amorphous Hf48Zr29Al23 oxynitride with 28% N by ML-r²SCAN with HSE06's shift (remark: a learned potential made the glass; this method failed a lab check) => predicted Tauc gap energy E_T 3.68 eV
amorphous Ge0.2Si0.12Te0.64Se0.04 by ML-r²SCAN with HSE06's shift (remark: a learned potential made the glass; this method failed a lab check) => predicted Tauc gap energy E_T 0.70 eV
amorphous Hf50W27Ta23 oxide by ML-r²SCAN with HSE06's shift (remark: a learned potential made the glass; this method failed a lab check) => predicted Tauc gap energy E_T 4.22 eV
amorphous Si70Mg30 oxynitride with 48% N by ML-r²SCAN with HSE06's shift (remark: a learned potential made the glass; this method failed a lab check) => predicted Tauc gap energy E_T 5.07 eV
amorphous tungsten aluminum boron oxynitride (Al/(W+Al+B) = 0.3, B/(W+Al+B) = 0.04, N/(N+O) = 0.55) by ML-r²SCAN with HSE06's shift (remark: a learned potential made the glass; this method failed a lab check) => predicted Tauc gap energy E_T 3.07 eV
amorphous La0.38Pb0.22Y0.2Nb0.2O1.59 by ML-r²SCAN with HSE06's shift (remark: a learned potential made the glass; this method failed a lab check) => predicted Tauc gap energy E_T 3.59 eV
amorphous Ta0.79Zr0.21O2.4 by ML-r²SCAN with HSE06's shift (remark: a learned potential made the glass; this method failed a lab check) => predicted Tauc gap energy E_T 4.70 eV
amorphous Si42Ge22Te21Se15 by ML-r²SCAN with HSE06's shift (remark: a learned potential made the glass; this method failed a lab check) => predicted Tauc gap energy E_T 0.93 eV
amorphous Ta0.51Y0.49O2.01 by ML-r²SCAN with HSE06's shift (remark: a learned potential made the glass; this method failed a lab check) => predicted Tauc gap energy E_T 4.97 eV
amorphous Zr48La31Zn21 oxide by ML-r²SCAN with HSE06's shift (remark: a learned potential made the glass; this method failed a lab check) => predicted Tauc gap energy E_T 5.05 eV
amorphous Al39B26Ba21Zr14 oxynitride with 16% N by ML-r²SCAN with HSE06's shift (remark: a learned potential made the glass; this method failed a lab check) => predicted Tauc gap energy E_T 4.54 eV
amorphous B0.5Si0.21Ti0.18Na0.11O1.58 by ML-r²SCAN with HSE06's shift (remark: a learned potential made the glass; this method failed a lab check) => predicted Tauc gap energy E_T 4.71 eV
amorphous Ta0.56Nb0.25Hf0.19O2.41 by ML-r²SCAN with HSE06's shift (remark: a learned potential made the glass; this method failed a lab check) => predicted Tauc gap energy E_T 4.44 eV
amorphous indium barium oxynitride (Ba/(In+Ba) = 0.21, N/(N+O) = 0.28) by ML-r²SCAN with HSE06's shift (remark: a learned potential made the glass; this method failed a lab check) => predicted Tauc gap energy E_T 1.94 eV
amorphous Sn0.73Ba0.27O1.73 by ML-r²SCAN with HSE06's shift (remark: a learned potential made the glass; this method failed a lab check) => predicted Tauc gap energy E_T 2.76 eV
amorphous Nb92Zn8 oxide by ML-r²SCAN with HSE06's shift (remark: a learned potential made the glass; this method failed a lab check) => predicted Tauc gap energy E_T 4.15 eV